Please note that all values here are machine-learned estimates of the indicated method's results, not actual calculations or measurements. Some random noise has been added.

ML-estimated r²SCAN predicts the dopant segregation energy (positive if the dopant prefers the semiconductor interior to every interface site) for one F atom in an interstitial position at the plane of contact between Gd5Si3 (relaxed from COD 1533596) and Ge(111) (remark: an idealized interface) to be -3.79 eV.
For the bulk-to-interface transfer energy (dopant energy at the best interface site minus that in the semiconductor) of the Na interstitial at the buried interface of Ti-covered Si(110) (remark: an idealized interface), ML-estimated r²SCAN yields -2.3 eV.
Estimated E_bind (neutral defects, > 0 is attractive) for a C–Zr defect pair (C(i)–Zr(i)) in cubic zinc sulphide (ML-estimated HSE06): 4.3 eV.
Checked the ML-estimated r²SCAN interfacial work of separation for Al3Sc(111) bonded to FeB-structured TiSi(001) with 5.0 atoms of B per square nanometre in between (remark: not checked against measurements) and got 2.4 J m-2.
For the binding energy (positive if they attract) (between neutral defects) for a Cu interstitial paired with Ge at the Si position (Cu_i–Ge_Si) in 3C-SiC, the ML-estimated HSE06 value is 0.2 eV.
ML-estimated HSE06 puts the binding energy (positive if they attract) (between neutral defects) for Bi on Si's site next to Ni on Si's site in HfSiO4 (I41/amd) at about 5.7 eV.
